Values estimated by a neural network for materials that may not exist (not first-principles results):

ML-DFT-r2SCAN run on TaTi/a-HfO₂ gate stack (remark: a learned potential made the glass) finished: unrelaxed work of separation = 3.83 J/m²
ML-r²SCAN+rVV10 run on film of cubic HfN (100) on tetragonal TiSb₂ (112), coincidence cell 3 (remark: this method failed a lab check) finished: work of separation = 1.78 J/m²
ML-DFT-HSE06 run on TiO₂ (titanium(IV) oxide) [I4₁/amd, no. 141], Fe incorporated on the Ti sublattice (remark: further charges may be stable) finished: transition level above valence band (+1/0) = 0.69 eV
ML-r²SCAN+rVV10 run on SrCaMgTe₂S [P1, no. 1], calculated at 300 K finished: isotopically pure lattice thermal conductivity = 1.38 W/(m K)
ML-DFT-r2SCAN run on Hf₅Ru₆Ta [C222, no. 21] finished: estimated band gap = 0.00 eV
ML-r²SCAN+rVV10 run on Ba₈Sb₂Se₃S₂ [I4̄2d, no. 122] finished: formation energy = -2.03 eV/atom
ML-r²SCAN+rVV10 run on LaInO₃ (100)–Au (111) interface (remark: this method failed a lab check) finished: work of separation = 0.97 J/m²
ML-r²SCAN+rVV10 with HSE06 band edges run on Ce(001) on ZnTiO3(0001) (ilmenite structure) finished: electron barrier = 0.69 eV
ML-DFT-HSE06 run on YCu12Sn4H13C12O16 [P-1] finished: estimated band gap = 2.12 eV
ML-DFT-r2SCAN run on Ba₈Al₁₁SbO₂₄Se₂(211) [P4̄, no. 81] finished: surface energy = 1.03 J/m2
ML-r²SCAN+rVV10 with HSE06 band edges run on monoclinic Zn₂V₂O₇ (021)/orthorhombic RuAs₂ (001) heterojunction, coincidence cell 2 finished: valence offset (film less substrate) = -2.64 eV
ML-DFT-r2SCAN run on Pd₅In₂Ge [Pbam, no. 55] finished: estimated band gap = 0.00 eV
ML-r²SCAN+rVV10 run on RaAu₂ [P6/mmm, no. 191] finished: formation energy = -0.74 eV/atom
ML-r²SCAN+rVV10 run on melt-quenched amorphous (TiO₂)₀.₇₂₆(Bi₂O₃)₀.₂₇₄ (remark: a learned potential made the glass) finished: density = 6.40 g/cm³
ML-DFT-r2SCAN run on InNi₁₈Bi₂Pd₂₄ [R3̄m, no. 166] finished: estimated band gap = 0.00 eV
ML-DFT-r2SCAN run on Ag (metallic silver) [P6₃/mmc, no. 194], Sc in dilute solid solution finished: heat of solution from its element = -0.44 eV
ML-r²SCAN with HSE06 band edges run on C₁₇H₁₉ClO [P1̄, no. 2], H antisite on the C site, optimal growth conditions for forming the defect (remark: further charges may be stable) finished: formation energy with Fermi level in mid gap = 1.12 eV
ML-DFT-HSE06 run on MgAg₆Zn₅ [Cmmm, no. 65] finished: estimated band gap = 0.00 eV
ML-r²SCAN+rVV10 run on ScIn₃Se₆(101̄) [P2₁/m, no. 11] finished: surface energy = 0.40 J/m2
ML-DFT-r2SCAN run on SrMnGe3 [P63/mmc], (10-11) surface finished: work function = 3.62 eV
ML-DFT-r2SCAN run on VSi3Tc6 [Pm] finished: plasma frequency = 2.79 eV
ML-r²SCAN+rVV10 run on MgCd₃Te₈ [R3̄, no. 148] finished: bulk modulus = 45.1 GPa
ML-DFT-r2SCAN run on Nb (columbium), Ga in dilute solid solution finished: heat of solution from its element = -0.79 eV
ML-DFT-r2SCAN run on Mg₄FeCu₃ [P4/mmm, no. 123] finished: estimated band gap = 0.00 eV